Within ML-DFT-r2SCAN, the (113) surface of TmPd6Li [P4/mmm] is found to have a work function of 4.30 eV.